Formula	Space group	Functional	Remark	Result
Be4Al3GaSi4P3N9	Cm	ML-r²SCAN	-	estimated Eg 2.95 eV
Cu9Zn3BaSb3Se13	R3	ML-HSE06	-	enthalpy of formation -0.51 eV atom⁻¹
Mg2Nb2O7	P21	ML-r²SCANh	-	enthalpy of formation -2.99 eV atom⁻¹
amorphous Fe62Si15B15N8	-	ML-r²SCAN	a learned potential made the glass	energy of formation ΔEf -0.04 eV atom⁻¹